Estimates, from a fitted model

# ML-estimated energy gap [eV]; ML-estimated zero-frequency dielectric constant; ML-estimated formation enthalpy [eV/at.]; ML-estimated volume per atom [Å³ per atom]; ML-estimated Debye temperature θ_D [kelvins]
YbSiBiO5 [Pbca]: 3.6 18.3 -2.9 13.16 380
RbBi0.92Si0.08S2: 1.4 29.3 -0.8 29.6 167
KScTe2: 1.7 13.5 -1.4 32.0 211
MnK2SiTe4: 1.7 10.1 -0.73 33.3 152
Na2Zn3(SiS4)2: 3.7 8.3 -1.1 21.6 294
LiGa0.96In0.04Te2: 2.1 9.4 -0.71 29.2 192
Nd1.98Fe0.02O3: 4.5 21.4 -3.7 15.90 359
RbAgTe: 1.4 9.7 -0.70 33.2 159
Cu0.95Au0.05Si2 [Cmce, no. 64]: 1.0 18.1 -0.02 15.69 465
Li3PSe4: 2.5 8.1 -0.9 22.6 209
GaAs0.05P0.95: 2.2 11.3 -0.51 20.4 437
Cs0.75Rb0.25CdBr3: 4.0 8.9 -1.5 34.7 130
Rb2SBr6: 2.1 8.5 -1.0 31.7 140
Mg4Ga6CoSe14: 2.3 9.5 -0.9 24.5 240
Li0.25LaSiAg0.75S4: 3.1 13.3 -1.4 21.9 287
BaLa3InS7: 2.5 19.5 -2.1 25.0 266
Co2SO2: 1.6 10.2 -1.1 12.03 423
Sr4InAgSe6: 2.2 12.8 -1.6 27.4 217
LiMo2N3: 0.9 21.5 -0.73 9.56 585
BaAg0.92Cu0.08P: 1.1 20.6 -0.8 25.6 262
Al0.1Ga0.9N [P63mc, no. 186]: 3.6 9.9 -0.8 11.42 637
CsPbBr2.6Cl0.4 [Pnma, no. 62]: 2.4 22.8 -1.4 38.0 122
K2Se0.8S4.2: 2.3 7.5 -0.72 27.1 210